These calculated values have been blurred a little, so none is exact.

When a nearest-neighbor Hf_Y–Hf_Y pair in bixbyite Y2O3 is treated with approximate PBE0, the (+2/+1) charge transition level above the VBM is about 5.3 eV.
For reference, the approximate PBE0 (0/−1) charge transition level above the VBM for Y on Hf's site next to Y on Hf's site in monoclinic HfO2 (P21/c) is about 1.34 eV.
Approximate PBE0 (−2/−3) charge transition level above the VBM for a vacancy of O next to a vacancy of Si in ZrSiO4 (I41/amd) (remark: v_O–v_Si can rearrange into a lower defect): 6.11 eV.
The approximate PBE0 data give the (+2/0) charge transition level above the VBM for a nearest-neighbor V_N–O_N pair in β-Si3N4 (P6_3/m) as 2.5 eV.
What does approximate HSE06 give for the (+1/0) charge transition level above the VBM of a nearest-neighbor N_O–Ge_Y pair in cubic Y2O3? about 2.12 eV.
For a nearest-neighbor V_O–Al_Hf pair in HfZrO4 (hafnium zirconium oxide) (Pc, long-range-ordered alloy), we find the approximate PBE0 (+1/0) charge transition level above the VBM to be about 5.08 eV.
System: a nearest-neighbor Y_Zr–Ta_Hf pair in HfZrO4 (hafnium zirconium oxide) (Pc, long-range-ordered alloy); functional: approximate PBE0; (0/−1) charge transition level above the VBM: 5.01 eV.
The value we adopt for the approximate HSE06 (0/−1) charge transition level above the VBM of a nearest-neighbor V_Si–V_Ge pair in zinc-blende SiGe (F-43m, long-range-ordered alloy) (remark: v_Ge–v_Si(0) can rearrange into a lower defect; v_Ge–v_Si can rearrange into a lower defect) is about 0.7 eV.
Our approximate HSE06 estimate of the (+1/0) charge transition level above the VBM for a nearest-neighbor V_O–B_Si pair in α-quartz SiO2 (P3_221) is about 4.32 eV.
Applied to a nearest-neighbor Zn_Al–C_Al pair in sapphire (Al2O3), approximate HSE06 gives the (−1/−2) charge transition level above the VBM as about 5.22 eV.
Modelling a nearest-neighbor Ta_Zr–Al_Zr pair in monoclinic ZrO2 (P2_1/c) with approximate HSE06, one finds that the (0/−1) charge transition level above the VBM is about 4.74 eV.
